Estimates for ideal, clean interfaces

estimated r2SCAN+rVV10 run on molybdenum monocarbide (11-20) [P-6m2]/TbZn(110) [Pm-3m] junction finished: ideal work of separation = 3.53 J m⁻²
estimated r2SCAN+rVV10 run on platinum(111) on Mo-ended CuAl2-structured dimolybdenum boride (001) (remark: this method has passed no lab check, and failed one on pairs that react) finished: ideal work of separation = 5.8 J m⁻²
estimated r2SCAN+rVV10 run on chromium(110) on rock salt-structured potassium chloride (001) (remark: this method failed a lab check: a work of adhesion's change between two substrates) finished: ideal work of separation = 0.5 J m⁻²
estimated r2SCAN+rVV10 run on Pd2B(010) [Pnnm]/La4Ti3O12(01-12) [R-3] junction (remark: this method failed a lab check: work of separation) finished: ideal work of separation = 1.32 J m⁻²